Estimates, from a fitted model

For each compound: ML-estimated thermal conductivity k [W/(m K)]; ML-estimated Youngs modulus [GPa]; ML-estimated indentation hardness [GPa]
BeAgBiTe2Se | 0.57 40 1.4
TlCuP | 8.8 61 2.3
Ta4SnTe4 | 1.52 60 2.7
KLu(WS4)2 | 1.68 29 2.0
Y4Sb2O9 | 2.59 110 6.1
MnF4 | 2.69 42 2.9
MgSnAs2 | 5.6 60 3.6
Cu2SiO4 (Pnma) | 4.63 140 7.3